ML-RPBE gives the Ti5Co2 (11-20) surface in R-3m an adsorption energy of CO calculated with the RPBE functional of -2.65 eV.

ML-r²SCAN gives the ThSnSb (010) surface in Cm a N adsorption energy (r2SCAN) of -1.29 eV.

ML-RPBE predicts that the LiYSe2 (010) surface in P-1 has an adsorption energy of OOH calculated with the RPBE functional of 3.67 eV.

ML-RPBE gives the Zr2NiGa3 (100) surface in Cm an energy of oxygen adsorption with the revised Perdew–Burke–Ernzerhof (RPBE) functional of -1.63 eV.

ML-r²SCAN predicts that the Ce2Mg6Pd3 (11-21) surface in P-62m has a H adsorption energy (r2SCAN) of -0.75 eV.

an ML model of the study of adsorption in HSE06+D4 (starting from r2SCAN's structures) gives the Zr4Fe5Al (113) surface in P4/mmm a ΔE_N* (HSE06+D4) of -2.63 eV.

an ML model of the study of adsorption in HSE06+D4 (starting from r2SCAN's structures) predicts that the YZr2N5 (112) surface in P4/mmm has a ΔE_Cl* (HSE06+D4) of -1.97 eV.

ML-RPBE gives the Zn6Ti2Te (0001) surface in P-3m1 an energy of chlorine adsorption with the revised Perdew–Burke–Ernzerhof (RPBE) functional of -0.62 eV.

an ML model of the study of adsorption in HSE06 (starting from r2SCAN's structures) predicts that the La2TcAs2 (001) surface in C2/m has a HSE06-calculated hydrogen adsorption energy ΔE_H of -0.66 eV.

ML-RPBE gives the Ni4GaOsSi2 (10-1) surface in Pm an energy of hydrogen adsorption with the revised Perdew–Burke–Ernzerhof (RPBE) functional of -0.55 eV.

ML-r²SCAN gives the LuZr4ScN2O2 (10-10) surface in P6_3/mmc a S adsorption energy (r2SCAN) of -3.71 eV.

an ML model of the study of adsorption in HSE06+D4 (starting from r2SCAN's structures) predicts that the La3YZr4O14 (10-17) surface in R-3m has a H2O adsorption energy (HSE06+D4) of -1.35 eV.

ML-RPBE predicts that the ScHfN2 (110) surface in P4/mmm has an energy of hydrogen adsorption with the revised Perdew–Burke–Ernzerhof (RPBE) functional of -0.05 eV.

ML-RPBE gives the LaAlN (110) surface in P4/nmm an energy of nitrogen adsorption with the revised Perdew–Burke–Ernzerhof (RPBE) functional of -1.11 eV.

ML-r²SCAN predicts that the Ni3ScAl4 (110) surface in P4/mmm has an O adsorption energy (r2SCAN) of -2.28 eV.

an ML model of the study of adsorption in HSE06 (starting from r2SCAN+rVV10's structures) gives the (001) surface of LiCoGe in P4/nmm a HSE06-calculated carbon adsorption energy ΔE_C of 4.03 eV.

an ML model of the study of adsorption in HSE06+D4 (starting from r2SCAN+rVV10's structures) predicts that the (101) surface of Co2NiGe in I4/mmm has a ΔE_S* (HSE06+D4) of -2.20 eV.

an ML model of the study of adsorption in HSE06 (starting from r2SCAN's structures) gives the Ba4In4AgSn3 (13-1) surface in C2/m a HSE06-calculated nitrogen adsorption energy ΔE_N of 0.47 eV.

ML-BEEF-vdW, on RPBE's structures gives the YbCoGa5 (114) surface in P4/mmm a BEEF-vdW oxygen adsorption energy E_ads of -0.88 eV.

ML-RPBE gives the GdHfTaO6 (100) surface in P2_1/c an energy of hydrogen adsorption with the revised Perdew–Burke–Ernzerhof (RPBE) functional of 1.31 eV.

ML-RPBE gives the Ta4BC3 (001) surface in Cmcm an energy of nitrogen adsorption with the revised Perdew–Burke–Ernzerhof (RPBE) functional of -0.70 eV.

ML-r²SCAN predicts that the Th7Pt3O20 (001) surface in P-1 has a H adsorption energy (r2SCAN) of -0.86 eV.

an ML model of the study of adsorption in HSE06 (starting from r2SCAN+rVV10's structures) predicts that the (01-12) surface of Fe3PtSi4 in R3 has a HSE06-calculated oxygen adsorption energy ΔE_O of -0.47 eV.

an ML model of the study of adsorption in HSE06+D4 (starting from r2SCAN+rVV10's structures) gives the BaLaInGe2S8 (010) surface in Cc a ΔE_O* (HSE06+D4) of 1.19 eV.